Estimated by a model fitted to DFT

hexagonal La2O3 (P-3m1), C on O's site next to Nb on La's site by estimated hybrid DFT (HSE06) => pairing energy for $\mathrm{C_{O}}$ (q = -2) + $\mathrm{Nb_{La}}$ (q = +1) ⇌ ($\mathrm{C_{O}}$–$\mathrm{Nb_{La}}$) (q = -1) (energy cost of separating the pair) 1.55 eV
diamond cubic silicon (Fd-3m), interstitial Co atom neighboring an interstitial Co atom by ML-hybrid DFT (HSE06) => pairing energy for Fermi level at the conduction band minimum (energy cost of separating the pair) 0.52 eV
monoclinic IGZO (P2/m), K at the In position neighboring an O vacancy, ordered alloy by ML-predicted hybrid DFT (HSE06) (remark: shallow levels aren't counted) => trap depth E$_{c}$ − E$_{t}$ (2+/+) 2.64 eV
cubic yttrium aluminum garnet (Ia-3d), S interstitial migration, garnet, 2+ charge state by ML-estimated DFT (r2SCAN) => migration barrier 1.23 eV
wurtzite AlN (P63mc), Ca on Al's site next to Sn on Al's site by ML-predicted hybrid DFT (HSE06) (remark: shallow levels aren't counted) => trap level E$_{t}$ − E$_{v}$ (+/0) 0.66 eV
tetragonal stannous oxide (P4/nmm), vanadium interstitial migration, tetragonal, neutral charge state by estimated hybrid DFT (HSE06) => migration barrier 0.83 eV
zinc-blende SiGe (F-43m), Se on Si's site next to interstitial F, an ordered alloy by surrogate hybrid DFT (HSE06) => pairing energy for neutral defects (energy cost of separating the pair) 1.32 eV
4H-silicon carbide, C-on-Si antisite neighboring an interstitial Cr atom by estimated hybrid DFT (HSE06) (remark: shallow levels aren't counted) => trap level E$_{t}$ − E$_{v}$ (+/0) 2.34 eV
monoclinic hafnium dioxide (P2$_{1}$/c), Be at the Hf position neighboring an O interstitial by ML-estimated hybrid DFT (HSE06) (remark: shallow levels aren't counted) => trap level E$_{t}$ − E$_{v}$ (−/2−) 1.97 eV
m-zirconium oxide, Ca at the Zr position neighboring P at the Zr position by ML-estimated hybrid DFT (HSE06) => pairing energy for neutral defects (energy cost of separating the pair) 3.79 eV
cubic carbon (Fd-3m), Si interstitial migration, diamond-cubic, 1- charge state by ML-predicted hybrid DFT (HSE06) => migration barrier 3.79 eV
CuAu-type In$_{0.5}$Ga$_{0.5}$As, Zn at the In position neighboring an In interstitial, ordered alloy by ML-hybrid DFT (HSE06) => pairing energy for Fermi level at the valence band maximum (energy cost of separating the pair) 1.44 eV
2H-WSe2 (P63/mmc), Cl on Se's site next to interstitial Ni by ML-hybrid DFT (HSE06) (remark: shallow levels aren't counted) => trap level E$_{t}$ − E$_{v}$ (+/0) 1.15 eV
cubic cadmium telluride (F-43m), vanadium interstitial migration, zinc-blende, 3+ charge state by ML-DFT (r2SCAN) => migration barrier 1.05 eV
beta-gallia, Ta at the Ga position neighboring Ti at the Ga position by ML-estimated hybrid DFT (HSE06) => pairing energy for $\mathrm{Ta_{Ga}}$ (q = +2) + $\mathrm{Ti_{Ga}}$ (q = +1) ⇌ ($\mathrm{Ta_{Ga}}$–$\mathrm{Ti_{Ga}}$) (q = +3) (energy cost of separating the pair) -0.61 eV
2H-MoS2 (P63/mmc), C on S's site next to interstitial O by estimated hybrid DFT (HSE06) => pairing energy for Fermi level at the conduction band minimum (energy cost of separating the pair) 0.66 eV
HfSiO4 (I41/amd), Ge on Si's site next to Se on O's site by estimated hybrid DFT (HSE06) (remark: shallow levels aren't counted) => trap level E$_{t}$ − E$_{v}$ (4+/2+) 0.59 eV
2H-tungsten disulphide, Be at the W position neighboring an interstitial Co atom by ML-predicted hybrid DFT (HSE06) (remark: shallow levels aren't counted) => trap level E$_{t}$ − E$_{v}$ (0/−) 0.12 eV
alpha-aluminium oxide, Ga at the Al position neighboring an interstitial vanadium atom by surrogate hybrid DFT (HSE06) => pairing energy for $\mathrm{Ga_{Al}}$ (q = -2) + $\mathrm{vanadium_{i}}$ (q = 0) ⇌ ($\mathrm{Ga_{Al}}$–$\mathrm{vanadium_{i}}$) (q = -2) (energy cost of separating the pair) 1.38 eV
cassiterite (stannic oxide), In at the Sn position neighboring Mg at the Sn position by ML-estimated hybrid DFT (HSE06) => pairing energy for Fermi level at the conduction band minimum (energy cost of separating the pair) -0.79 eV
cubic calcium fluoride (Fm-3m), Re at the Ca position neighboring a F interstitial by estimated hybrid DFT (HSE06) => pairing energy for $\mathrm{Re_{Ca}}$ (q = -1) + $\mathrm{F_{i}}$ (q = -1) ⇌ ($\mathrm{Re_{Ca}}$–$\mathrm{F_{i}}$) (q = -2) (energy cost of separating the pair) -0.11 eV
Au (Fm-3m), Co migration by the vacancy mechanism, fcc, on Au's site, paired with a vacancy of Au by ML-predicted DFT (r2SCAN) => migration barrier 0.74 eV
cubic zinc(II) selenide, F at the Se position neighboring In at the Zn position by surrogate hybrid DFT (HSE06) => pairing energy for neutral defects (energy cost of separating the pair) 1.43 eV
HfZrO4 (Pc), Lu on Hf's site next to interstitial H, an ordered alloy by ML-predicted hybrid DFT (HSE06) (remark: shallow levels aren't counted) => trap depth E$_{c}$ − E$_{t}$ (+/0) 5.13 eV